Estimated by a model fitted to DFT

Within estimated r2SCAN+rVV10, Pnma Ni2Ge(100) on Fm-3m Pb(100) is found to have an interfacial work of separation of 1.69 J/m2.
cubic ScPd3 (110)/hexagonal CuScO2 (11-22) was studied in estimated r2SCAN+rVV10 (remark: this method failed a lab check: work of separation), where its interfacial work of separation equals 2.44 J/m2.
HfO2 (011) [Pbca]/rhombohedral InF3 (01-12) was studied in estimated r2SCAN+rVV10, where its interfacial work of separation equals 1.38 J/m2.
hexagonal TiB2 (10-12)/L10 MnPt (110) was studied in estimated r2SCAN+rVV10, where its interfacial work of separation equals 3.96 J/m2.
Within estimated r2SCAN+rVV10, fcc Cu (110)/tetragonal NiSi3P4 (100) (remark: this method failed a lab check: work of separation) is found to have an interfacial work of separation of 2.24 J/m2.
trigonal Zr5Te6 (10-10)/rhombohedral NaYS2 (0001) was studied in estimated r2SCAN+rVV10 (remark: this method failed a lab check: work of separation), where its interfacial work of separation equals 0.3 J/m2.
Within estimated r2SCAN+rVV10, chalcopyrite MgGeP2 (001)/pyrite-type PtAs2 (110) is found to have an interfacial work of separation of 1.74 J/m2.
Within estimated r2SCAN+rVV10, cubic SrS (100)/cubic SiC2N4 (100) is found to have an interfacial work of separation of 0.7 J/m2.